None of the values below was calculated or measured; each is a machine-learned estimate of what the named method would yield. Some random noise has been added.

Our ML-estimated r2SCAN estimate of the interface segregation energy for RhSb (relaxed from COD 9009911) on Si(001) with interstitial Hf at the interface (remark: an idealized interface) is -2.8 eV.
What does ML-estimated r2SCAN give for the segregation energy (negative when the best interface site is more stable than a site inside the semiconductor) of one Zn atom in an interstitial position at the boundary between Ge(001) and a film of Li (bcc) (remark: an idealized interface)? about -2.0 eV.
Result for substitutional B at the plane of contact between Nb3Au2 and Ge(111) (remark: an idealized interface), ML-estimated r2SCAN level, segregation energy per atom (most stable interface position minus a position inside the semiconductor): -0.9 eV.
ML-estimated r2SCAN | the Ta2Co (relaxed from COD 1524529)/Si(001) interface with the Cu interstitial (remark: an idealized interface) | interfacial dopant segregation energy | -1.6 eV
Entry for an extra Ta atom between lattice sites at the junction of PtSi and Ge(111) (remark: an idealized interface): ML-estimated r2SCAN segregation energy (negative when the best interface site is more stable than a site inside the semiconductor) = -2.6 eV.
In the ML-estimated r2SCAN description of a single Al atom replacing Si at the junction of Ca (fcc) and Si(001) (remark: an idealized interface), the segregation energy (best interface site versus semiconductor bulk, negative values favour pile-up) is -1.2 eV.
With the ML-estimated r2SCAN functional, the solute segregation energy (energy with the dopant at its preferred interface site less that with it in the semiconductor) for an interstitial Nb atom at the interface of YCu2 on Si(111) (remark: an idealized interface) works out to -1.8 eV.
Evaluating the segregation energy (final minus initial energy as the dopant leaves the semiconductor interior for the best interface site) for Au at an interstitial site at the interface that Si(001) forms with Hf2Cu (remark: an idealized interface) with ML-estimated r2SCAN gives -3.84 eV.
Within ML-estimated r2SCAN, the interfacial segregation energy (energy at the preferred interface site, taking the semiconductor interior as zero) for the Mn_i defect at the buried interface of amorphous SiO1.22N0.52-covered Si(001) (remark: an idealized interface; a learned potential made the glass) comes to -0.4 eV.
Next is substitutional Sb placed at the V3Si-on-Si(110) interface (remark: an idealized interface), where ML-estimated r2SCAN puts the best-site segregation energy at -0.9 eV.
What does ML-estimated r2SCAN give for the segregation energy (minimum dopant energy over interface sites minus its energy within the semiconductor) of one F atom in an interstitial position placed at the Mo3Ge-on-Ge(001) interface (remark: an idealized interface)? -1.69 eV.
Checked the ML-estimated r2SCAN best-site segregation energy for an interstitial Zn atom placed at the Sc5Si3-on-SiGe(001) interface (remark: an idealized interface) and got -2.30 eV.
We consider one B atom in an interstitial position at an interface site in the YGa2/Si(001) stack (remark: an idealized interface), for which the ML-estimated r2SCAN best-site segregation energy (interface minus semiconductor interior) is -3.63 eV.
The entry for an interstitial Ta atom at the interface that Ge(001) forms with Ru (remark: an idealized interface) records the ML-estimated r2SCAN segregation energy as -2.9 eV.
Question: For substitutional Al at the interface of Si(001) with an overlayer of WSi2 (remark: an idealized interface), what is the segregation energy (best interface site versus semiconductor bulk, negative values favour pile-up) in ML-estimated r2SCAN? Answer: -1.3 eV.
Applied to Cl at an interstitial site at the boundary between Si(001) and a film of Pt (fcc) (remark: an idealized interface), ML-estimated r2SCAN gives the solute segregation energy (energy with the dopant at its preferred interface site less that with it in the semiconductor) as -3.2 eV.
The ML-estimated r2SCAN functional places the interface segregation energy (lowest-energy interface site minus semiconductor bulk site) for substitutional Zn on the Si site at the buried interface of V2H-covered Si(001) (remark: an idealized interface) at about -1.5 eV.
